Read every value below as a machine-learned estimate of what the stated method would give, not as a calculation or measurement. Some random noise has been added.

ML-HSE predicts the E_bind (neutral defects, positive = bound) for Co on Ga's site next to Ni on Ga's site in CuAu-I ordered InGaAs2 (P-4m2, an ordered alloy) to be about 0.60 eV.
ML-r2SCAN+rVV10 impurity-modified work of separation for a film of Rh (111) on In2O3 (0001) (corundum type) with an amount of chlorine equivalent to 0.62 ML at the interface (remark: this method failed a lab check: a work of adhesion's change between two substrates): about 0.7 J/m².
For a Ti substitutional on Hf adjacent to Mn at an interstitial site (Ti_{Hf}–Mn_{i}) in m-HfO2, we find the ML-HSE binding energy (positive if they attract) (between neutral defects) to be 1.5 eV.
The table lists the ML-r²SCAN segregation energy (dopant energy at the best interface site minus that inside the semiconductor) for Ga2O3 on Si (001) with a single scandium interstitial at the interface (remark: an idealized interface; a learned potential made the glass) as -3.8 eV.
Estimated interstitial trapping energy (energy before capture minus energy after, neutral charge states throughout) for a cluster of two Sn substituted next to a vacancy in silicon-I after capturing copper at an interstitial site (ML-HSE): 2.74 eV.
In the case of the carbon-cadmium pair (C_Ge–Cd_Ge) in zinc-blende SiGe (F-43m, cubic, an ordered alloy), the binding energy (positive if they attract) (between neutral defects) from ML-HSE is 0.1 eV.
If you need the interfacial segregation energy for a single lithium interstitial at the interface of SiGe (110) with an overlayer of Ru (remark: an idealized interface), ML-r²SCAN gives -1.69 eV.
The entry for an interface between TiZrO4 and Ge (001) containing one zinc atom in place of a host Ge atom (remark: an idealized interface; a learned potential made the glass) records the ML-r²SCAN interfacial segregation energy as -0.3 eV.
According to ML-r²SCAN, the bulk-to-interface transfer energy (dopant energy at the best interface site minus that in the semiconductor) for the Gd/SiGe (001) interface with the Te_Si substitutional defect (remark: an idealized interface) equals -4.1 eV.
As for a layer of CuAu (101) on a substrate of Si-terminated X1 oxyorthosilicate-structured La2SiO5 (010) with 6.5 atoms/nm² of boron sandwiched between them (remark: not checked against measurements), the relaxed interfacial work of separation with ML-r²SCAN comes out at 0.8 J/m².
Our ML-HSE estimate of the binding energy Eb (neutral defects, positive = bound) for H on O's site next to interstitial Al in α-Al2O3 (R-3c) is about 1.3 eV.
